Machine-learning estimates, not calculations

ML-r²SCAN+rVV10 run on hexagonal Zr (0001)/hexagonal SrAg5 (11-21) finished: interfacial work of separation = 2.47 J/m^2
ML-r²SCAN+rVV10 run on orthorhombic MgTe2O5 (001)/tetragonal CuGaS2 (110) finished: interfacial work of separation = 0.57 J/m^2
ML-r²SCAN+rVV10 run on cubic PbS (111)/trigonal HfSe2 (0001) finished: interfacial work of separation = 0.24 J/m^2
ML-r²SCAN+rVV10 run on P63/mmc Co(0001) on Fd-3m YRh2(111) finished: interfacial work of separation = 3.2 J/m^2
ML-r²SCAN+rVV10 run on rhombohedral Pt3Te4 (0001)/monoclinic Te2O5 (100) (remark: this method failed a lab check: work of separation) finished: interfacial work of separation = 0.68 J/m^2
ML-r²SCAN+rVV10 run on body-centered tetragonal In (101)/D03 LaMg3 (111) finished: interfacial work of separation = 2.24 J/m^2
ML-r²SCAN+rVV10 run on Ru(0001) on Si-ended Mo3Si(110) (A15 structure) (remark: this method has passed no lab check, and failed one on pairs that react) finished: interfacial work of separation = 4.56 J/m^2
ML-r²SCAN+rVV10 run on P63/mmc Na3Sb(0001) on F-43m CdTe(110) finished: interfacial work of separation = 0.5 J/m^2
ML-r²SCAN+rVV10 run on Al (001) in contact with rutile-type TiO2 (101) (remark: this method failed a lab check: a work of adhesion's change between two substrates) finished: interfacial work of separation = 1.36 J/m^2
ML-r²SCAN+rVV10 run on hexagonal ZnO (11-20)/Ruddlesden-Popper Ca3Ti2O7 (110) finished: interfacial work of separation = 1.57 J/m^2
ML-r²SCAN+rVV10 run on Fm-3m HfN(100) on P21/c TaON(100) (remark: this method failed a lab check: work of separation) finished: interfacial work of separation = 2.48 J/m^2
ML-r²SCAN+rVV10 run on L10 MnPt (001)/Pu2C3-type Y2C3 (100) finished: interfacial work of separation = 2.55 J/m^2
ML-r²SCAN+rVV10 run on Pm-3m YZn(100) on Pnma NiGe(001) finished: interfacial work of separation = 3.07 J/m^2
ML-r²SCAN+rVV10 run on P63mc CdS(0001)A on F-43m BeTe(111)B finished: interfacial work of separation = 1.36 J/m^2
ML-r²SCAN+rVV10 run on cubic Li2S (111)/orthorhombic La3TaO7 (110) finished: interfacial work of separation = 1.48 J/m^2
ML-r²SCAN+rVV10 run on cubic ScB12 (110)/rhombohedral Ca2PI (10-14) (remark: this method failed a lab check: work of separation) finished: interfacial work of separation = 1.63 J/m^2